Neural-network predictions for materials that may not exist (not first-principles results).

[an ML model of a dielectric-dependent hybrid + SOC] β-Al1.5In0.5O3/β-Al0.25In0.25Ga1.5O3 on β-Ga2O3(010) (remark: this method failed a lab check): CBO (second layer relative to the first layer) = -0.82 eV
[ML-r2SCAN] Y₆CoSn₂ in P-62m, hexagonal: shear modulus = 33.7 GPa